## triclinic KCuSbCl6 [P1]
ML-r2SCAN+rVV10 shifted to the HSE06 gap results
index of refraction n for 589 nm light: 2.03

## triclinic Zn3Ga2O6 [P1]
an ML model of an independent-particle absorption spectrum (r2SCAN, shifted to HSE06's gap) results
index of refraction n for 589 nm light: 1.91

## monoclinic (C4N4O4Cl2)(AsF6) [C2/c]
ML-r2SCAN+rVV10 shifted to the HSE06 gap results
index of refraction n for 589 nm light: 1.86

## triclinic C8H24N4O20P4 [P-1]
ML-r2SCAN+rVV10 shifted to the HSE06 gap results
index of refraction n for 589 nm light: 1.59

## cubic K2TcCl6 [Fm-3m]
ML-r2SCAN+rVV10 shifted to the HSE06 gap results
index of refraction n for 589 nm light: 1.96

## Rb2YAcS4 [P2/m]
ML-r2SCAN+rVV10 shifted to the HSE06 gap results
index of refraction n for 589 nm light: 2.19

## monoclinic Sr2SnTe2S2 [P21/m]
ML-r2SCAN+rVV10 shifted to the HSE06 gap results
index of refraction n for 589 nm light: 3.13

## Tl2NiSn3S8 [R-3m]
ML-r2SCAN shifted to the HSE06 gap results
index of refraction n for 589 nm light: 3.12

## rhombohedral BiSc(InO3)2 [R-3]
ML-r2SCAN shifted to the HSE06 gap results
index of refraction n for 589 nm light: 2.26

## tetragonal CsTl2I3 [I4/mmm]
ML-r2SCAN shifted to the HSE06 gap+SOC results
index of refraction n for 589 nm light: 2.37

## triclinic C8H9ClN2O4 [P-1]
ML-r2SCAN+rVV10 shifted to the HSE06 gap results
index of refraction n for 589 nm light: 1.82

## triclinic C9H13N5O3 [P-1]
ML-r2SCAN+rVV10 shifted to the HSE06 gap results
index of refraction n for 589 nm light: 1.78

## YCdAlS4 [Cmcm]
ML-r2SCAN shifted to the HSE06 gap results
index of refraction n for 589 nm light: 2.39

## CaCoF4 [I41/a]
ML-r2SCAN+U shifted to the HSE06 gap results
index of refraction n for 589 nm light: 1.52

## triclinic TlLiPb2Br6 [P1]
ML-r2SCAN+rVV10 shifted to the HSE06 gap results
index of refraction n for 589 nm light: 2.22

## Ca2IIn2Si3O12(OH) [P21/m]
ML-r2SCAN+U shifted to the HSE06 gap results
index of refraction n for 589 nm light: 1.82

## orthorhombic CaAuF5 [Pmna]
ML-r2SCAN+rVV10 shifted to the HSE06 gap results
index of refraction n for 589 nm light: 1.57

## orthorhombic Ag2GeS3 [Fdd2]
ML-r2SCAN shifted to the HSE06 gap results
index of refraction n for 589 nm light: 2.83

## trigonal CuBi2F8 [P-3m1]
ML-r2SCAN+rVV10 shifted to the HSE06 gap results
index of refraction n for 589 nm light: 1.73

## monoclinic GeC2N6H12F6 [C2/m]
ML-r2SCAN+rVV10 shifted to the HSE06 gap results
index of refraction n for 589 nm light: 1.54

## orthorhombic Zr2TaNbF12 [Pmmn]
ML-r2SCAN shifted to the HSE06 gap results
index of refraction n for 589 nm light: 1.92

## Na4AgCl5 [P3m1]
ML-r2SCAN shifted to the HSE06 gap results
index of refraction n for 589 nm light: 1.64

## Zn11(CN2)2N6 [P42/mnm]
ML-r2SCAN shifted to the HSE06 gap results
index of refraction n for 589 nm light: 2.50

## trigonal Fr3La(PO4)2 [P-3m1]
ML-r2SCAN shifted to the HSE06 gap results
index of refraction n for 589 nm light: 1.72

## rhombohedral Al3VO6 [R-3]
ML-r2SCAN+U results
index of refraction n for 589 nm light: 2.03

## trigonal C8H6F3N5Sr2 [P-3m1]
ML-r2SCAN+rVV10 shifted to the HSE06 gap results
index of refraction n for 589 nm light: 1.73

## monoclinic AgFeF4 [P21/c]
ML-r2SCAN+U shifted to the HSE06 gap results
index of refraction n for 589 nm light: 1.76

## monoclinic K2B4N5H [P21/c]
ML-r2SCAN shifted to the HSE06 gap results
index of refraction n for 589 nm light: 1.78

## Ca3Hf3Ag12Pd2F36 [P21/c]
ML-r2SCAN shifted to the HSE06 gap results
index of refraction n for 589 nm light: 1.76

## orthorhombic KU2P3O14 [Pbcn]
ML-r2SCAN shifted to the HSE06 gap results
index of refraction n for 589 nm light: 1.70

## tetragonal K2Rb2NpS4 [P-4n2]
ML-r2SCAN shifted to the HSE06 gap results
index of refraction n for 589 nm light: 2.01

## monoclinic Na2Al2Te3S [C2]
ML-r2SCAN+rVV10 shifted to the HSE06 gap results
index of refraction n for 589 nm light: 2.41